Sc2NiGa5 (I4/mmm, #139) by ML-r2SCAN -> highest plasma frequency ωp in any direction 5.42 eV
La2MoO6 (P212121, #19), temperature: 300 K by ML-r2SCAN -> phonon thermal conductivity κph in grains of size 100 nm 1.32 W/(m·K)
Tm2Ge3Te6 (R3m, #160) by ML-r2SCAN+rVV10 -> volume 30.0 Å³ per atom
Ac2HfMnSb2Ru6 (P-42m, #111) by ML-r2SCAN -> modulus of elasticity in tension 150 GPa
HfSnS3 (Pnma, #62), substitutional Nb on the Hf site (Nb_{Hf}), Δμ at the growth limit of lowest defect ΔHf by ML-r2SCAN+rVV10 with HSE06 band edges (remark: further charges may be stable) -> E_f(q = 0, EF = E_VBM) 1.00 eV
NiTh2N3 (Immm, #71) by ML-r2SCAN -> absolute spin polarisation at the Fermi level 3.0 %
Sc4AgZn3 (P4/mmm, #123) by ML-r2SCAN -> net spin moment 0.001 μB per atom
LiTa3Ti2PS6 (I-4) by ML-r2SCAN -> atomization energy per atom 5.66 eV atom⁻¹
CdIn4SnSe8 (R3m) by ML-r2SCAN+rVV10 -> Debye temperature TD 154 K
Cu3Au(111) on VN(110) (rock salt structure) by ML-r2SCAN+rVV10 (remark: this method failed a lab check) -> Young's contact angle 52 deg
La2TaB8PdRu4W4 (I-4m2) by ML-r2SCAN -> ρ0λ product 20.9 ×10⁻¹⁶ Ω m²
Ba2RhBi2 (C2/m, #12) by ML-r2SCAN+rVV10 -> volume-specific absorption cross-section σ_abs/V of a small sphere in H₂O (400–700 nm) 19.1 μm²/μm³
MgTlAsSe (R3m, #160) by ML-r2SCAN+rVV10 shifted to the HSE06 gap -> photon energy hν at the 10 per micron onset of direct absorption 1.89 eV
CaHoBi6 (P4/mmm, #123) by ML-r2SCAN+rVV10 -> volume-specific absorption cross-section σ_abs/V of a small sphere in H₂O (400–700 nm) 13.0 μm²/μm³
Sr4In2Co8Ni3Ge7 (I4/mmm) by ML-r2SCAN -> ρ0λ product 25.6 ×10⁻¹⁶ Ω m²
ZrTi2Ni4Sb4 (I-42m, #121), temperature: 300 K by ML-r2SCAN -> median phonon scattering time for heat-carrying modes 26.4 ps
SrCaMnSnO5 (C2, #5) by ML-r2SCAN+U and HSE06 -> piezoelectric stress coefficient e33 maximized over crystal orientation 0.84 C/m²
Sr3MgNi2 (Cmmm, #65) by ML-r2SCAN -> plasmonic quality factor −ε1/ε2 at 633 nm 0.35
Sr9Bi3Ir8O36 (R3, #146) by ML-r2SCAN -> VB1–VB2 splitting 0.039 eV
ordered In0.25Al0.75P (P-43m, #215), substitutional Fe on the In site (Fe_{In}) by ML-DD-RSH-CAM (remark: further charges may be stable) -> E_CBM - E(0/-) 1.26 eV
Y2RhCoAu (Imm2, #44) by ML-r2SCAN -> ε″ (interband, 0.5 eV) 51
FeAl2Te4 (I-4, #82), temperature: 300 K by ML-r2SCAN+rVV10 -> coherence contribution to lattice thermal conductivity in percent 1.2
LaBi3Rh4O12 (Pm) by ML-r2SCAN+U -> density 9.2 g/cc
K3Cu2MgF9 (Pmmm, #47) by ML-r2SCAN+U -> energy distance to the next-lowest conduction band with the same spin orientation 0.03 eV
BaSc4Co4GeIr2 (R-3m) by ML-r2SCAN -> Fermi velocity vF (rms) 2.72 ×10⁵ m/s
GdAsI6 (C2221, #20) by ML-r2SCAN+rVV10 -> net spin moment 0.465 μB per atom
GaAl4Sb5 (Imm2) by ML-r2SCAN and r2SCAN+rVV10 -> maximum polar-mode LO frequency ωLO 339 cm⁻¹
YSiSmO5 (C2/c, #15) by ML-r2SCAN (remark: 4f levels left out) -> estimated smallest direct band-gap energy Eg,dir 5.24 eV
Mg8Cu2BiSb6PPt8 (Pmm2) by ML-r2SCAN+rVV10 -> volume 19.2 Å³ per atom
CsBiCu2F8 (I422) by ML-r2SCAN shifted to the HSE06 gap -> absorption coefficient at 589 nm from direct transitions 0.0 per μm
Ba3Mg4Al4 (I41md, #109) by ML-r2SCAN -> density of states at the Fermi level 0.63 per eV per atom
MgMn3WO8 (Cm, #8) by ML-r2SCAN+U and HSE06 -> maximum polar-mode LO frequency ωLO 845 cm⁻¹